Learned estimates of DFT results for real and hypothetical materials:

| compound | space group | theory | remark | top zone-centre optical mode [1/cm] |
|---|---|---|---|---|
| cubic Ca$_{3}$O$_{4}$Ra | Pm$\bar{3}$m, #221 | ML-r2SCAN meta-GGA | without LO-TO splitting | 408 |